Approximate values: calculated results with some random noise added.

The table lists the approximate r²SCAN E_seg (relative to bulk Al0.5Ga0.5As) for substitutional P on the As site at the Al0.5Ga0.5As/GaAs(001) interface (1.56×10¹⁴ per cm²) as 0.00 eV.
Estimated solute-vacancy binding energy (positive when binding is favorable) for vacancy-assisted diffusion of substitutional Pd on Ir sites in fcc iridium (Fm-3m, no. 225) (approximate r²SCAN): about 0.0 eV.
Q: What is the approximate r²SCAN monovacancy formation energy for Al migration by the vacancy mechanism in W (Im-3m, bcc, on W's site, paired with a vacancy of W)? A: 3.65 eV.
The entry for Sc in place of Al or Ga at the interface of Al0.25Ga0.75As on GaAs(001) (1.56×10¹⁴ per cm²) records the approximate HSE06 impurity energy on the Ga sublattice in the first atomic plane of GaAs, referenced to the principal interfacial site as 0.00 eV.
For P for Si in plane 4 (site 1, with 4 Si as neighbours) at a contact of amorphous Co0.50Si0.50 on Si, sample 2, the dopant segregation energy referenced to the bulk at the approximate HSE06 (Ansatz, unrelaxed) level of theory is -0.93 eV.
With exchange and correlation described by approximate r²SCAN, the E_seg (relative to bulk GaAs) for Sb in place of As at the interface of Al0.25Ga0.75As on GaAs(001) (1.56×10¹⁴ per cm²) is 0.02 eV.
The value we adopt for the approximate HSE06 E_b (neutral pair from neutral constituents, energy cost of separating the pair) of F at the O position complexed with the O vacancy in wurtzite zinc monoxide is about 0.29 eV.
Within approximate r²SCAN, the lowest energy found at a separation of 3.15 Å relative to the nearest-neighbor pair (charge state -3) for B at the C position complexed with Mg at the Si position in 4H-carborundum (remark: B_C–Mg_Si can rearrange into a lower defect) comes to -0.98 eV.
For Si at the Ga position complexed with the Ga vacancy in β-gallium sesquioxide (remark: the host may rearrange around Si_Ga–v_Ga(+1); Si_Ga–v_Ga can rearrange into a lower defect), we find the approximate HSE06 metastable (0/+) donor level below the conduction band to be 2.0 eV.
Note on S at the N position complexed with Ti at the Al position in wurtzite aluminium nitride: E_b ((S_{N}-Ti_{Al})^{0} formed from S_{N}^{+} + Ti_{Al}^{-}, energy cost of separating the pair) with approximate PBE0 is 1.68 eV.
Checked the approximate r²SCAN Q (diffusion) for vacancy-assisted diffusion of substitutional Ni on Ag sites in fcc metallic silver (Fm-3m, no. 225) and got about 1.97 eV.
In the case of a-Ti0.50Si0.50/Si contact sample 23 with interstitial P in the film (site 2, neighbors: 3 Ti, 5 Si), the dopant segregation energy referenced to the bulk from approximate HSE06 (VASP, unrelaxed, k points: 4) is about 2.2 eV.
According to approximate HSE06, the 3D migration barrier for Si diffusing interstitially in zinc-blende ZnTe (F-43m, no. 216, neutral) equals 0.8 eV.
If approximate r²SCAN is used for selenium occupying Ge or Si lattice sites at the interface of Si0.5Ge0.5 on (001)-oriented silicon (1.69×10¹⁴ per cm²) (remark: the alloy is an ordered stand-in), the resulting E_seg (relative to bulk Si0.5Ge0.5) is -0.02 eV.
With exchange and correlation described by approximate r²SCAN, the E_b ((C_{O}-V_{O})^{8+} formed from C_{O}^{6+} + V_{O}^{2+}, energy cost of separating the pair) for C at the O position complexed with the O vacancy in hafnium zirconate (Pc, no. 7, an ordered alloy) (remark: the host may rearrange around C_O–v_O(+8); C_O–v_O(+8) may not be converged; the host may rearrange around C_O(+6); C_O(+6) may not be converged) is -0.49 eV.
Checked the approximate r2SCAN+rVV10 interfacial work of separation for P63/mmc Be(0001) on Pm-3m Ti3AlC(111) and got 3.76 J/m^2.
